cubic CoS [Fm3̄m, cubic] was studied in ML-DFT-r2SCAN, where its interband imaginary permittivity ε″ at 0.5 eV equals 29.1. Within ML-DFT-r2SCAN, MoPt3 [P63/mmc] is found to have an interband imaginary permittivity ε″ at 0.5 eV of 89. orthorhombic U₆TaAl₃GaRh [Pnma, orthorhombic] was studied in ML-DFT-r2SCAN, where its interband imaginary permittivity ε″ at 0.5 eV equals 95. orthorhombic LiCuPtO₄ [Imma, orthorhombic] was studied in ML-r2SCAN+U, where its interband imaginary permittivity ε″ at 0.5 eV equals 11.1. Within ML-DFT-r2SCAN, HfNb2Co5Al2 [Cmmm] is found to have an interband imaginary permittivity ε″ at 0.5 eV of 31.7. Within ML-DFT-r2SCAN, monoclinic Mn₂PtGa₂ [C2/m, monoclinic] is found to have an interband imaginary permittivity ε″ at 0.5 eV of 53. Within ML-DFT-r2SCAN, BaCu3Ge2 [C2/m] is found to have an interband imaginary permittivity ε″ at 0.5 eV of 51. Within ML-r2SCAN+rVV10, PbLa3Y3Se8 [R-3m] is found to have an interband imaginary permittivity ε″ at 0.5 eV of 8.2. Within ML-DFT-r2SCAN, orthorhombic ScCu₅Zn₇ [Imm2, orthorhombic] is found to have an interband imaginary permittivity ε″ at 0.5 eV of 160. EuY4Zn8Ge8Pt2 [P-4m2] was studied in ML-DFT-r2SCAN, where its interband imaginary permittivity ε″ at 0.5 eV equals 52. orthorhombic SrNiGa [Pnma, orthorhombic] was studied in ML-DFT-r2SCAN, where its interband imaginary permittivity ε″ at 0.5 eV equals 60. tetragonal Sr₂Cu₃ZnAl₄ [P4̄m2, tetragonal] was studied in ML-DFT-r2SCAN, where its interband imaginary permittivity ε″ at 0.5 eV equals 69. Within ML-DFT-r2SCAN, Ru2ZnSb [Fm-3m] is found to have an interband imaginary permittivity ε″ at 0.5 eV of 15.8. Within ML-DFT-r2SCAN, Tm3Pt4Sn4 [Immm] is found to have an interband imaginary permittivity ε″ at 0.5 eV of 39.4. Within ML-DFT-r2SCAN, rhombohedral Sc₃Zn₂Al₇ [R3̄m, rhombohedral] is found to have an interband imaginary permittivity ε″ at 0.5 eV of 60. Within ML-DFT-r2SCAN, orthorhombic NiCu₅In₂ [Pbam, orthorhombic] is found to have an interband imaginary permittivity ε″ at 0.5 eV of 76. tetragonal Nb₂Rh₉Pd [P4/mmm, tetragonal] was studied in ML-DFT-r2SCAN, where its interband imaginary permittivity ε″ at 0.5 eV equals 122. Within ML-DFT-r2SCAN, hexagonal In₅Au₃Sn [P6₃/mcm, hexagonal] is found to have an interband imaginary permittivity ε″ at 0.5 eV of 154. Within ML-DFT-r2SCAN, tetragonal LaAg₈ [I4/mmm, tetragonal] is found to have an interband imaginary permittivity ε″ at 0.5 eV of 96. Within ML-r2SCAN+rVV10, YSe2S [Cmcm] is found to have an interband imaginary permittivity ε″ at 0.5 eV of 15.5. Within ML-DFT-r2SCAN, Sc5Pd2Au [I4/mcm] is found to have an interband imaginary permittivity ε″ at 0.5 eV of 79. monoclinic Au₃InGaSb [P2₁/m, monoclinic] was studied in ML-DFT-r2SCAN, where its interband imaginary permittivity ε″ at 0.5 eV equals 141. rhombohedral Y₈VTe₄Se₃ [R3̄m, rhombohedral] was studied in ML-r2SCAN+rVV10, where its interband imaginary permittivity ε″ at 0.5 eV equals 39.0. Within ML-DFT-r2SCAN, orthorhombic Nb₃Fe₃NiPt [Fmm2, orthorhombic] is found to have an interband imaginary permittivity ε″ at 0.5 eV of 105. Within ML-DFT-r2SCAN, CaZn2Ga [Pmma] is found to have an interband imaginary permittivity ε″ at 0.5 eV of 50. Within ML-DFT-r2SCAN, tetragonal BeNbNiAg₂Pd [P4/m, tetragonal] is found to have an interband imaginary permittivity ε″ at 0.5 eV of 62. cubic Er₃Ni₆Ga₂ [Im3̄m, cubic] was studied in ML-DFT-r2SCAN, where its interband imaginary permittivity ε″ at 0.5 eV equals 77. Ti3In2 [R-3m] was studied in ML-DFT-r2SCAN, where its interband imaginary permittivity ε″ at 0.5 eV equals 37.0. Within ML-DFT-r2SCAN, NiRu2Pt8 [C2/m] is found to have an interband imaginary permittivity ε″ at 0.5 eV of 228. Within ML-DFT-r2SCAN, monoclinic HfGa₂ [C2/m, monoclinic] is found to have an interband imaginary permittivity ε″ at 0.5 eV of 54. tetragonal CaNbAgGa₂ [P4/nmm, tetragonal] was studied in ML-DFT-r2SCAN, where its interband imaginary permittivity ε″ at 0.5 eV equals 45.2. Within ML-DFT-r2SCAN, tetragonal VSn₆Rh [P4/mmm, tetragonal] is found to have an interband imaginary permittivity ε″ at 0.5 eV of 75.